Learned estimates of DFT results for materials that may not exist.

La3Y3Zn3HgPt2 in P-1, (11-1) surface by ML-DFT (r2SCAN) -> surface energy γ 1.02 J/m2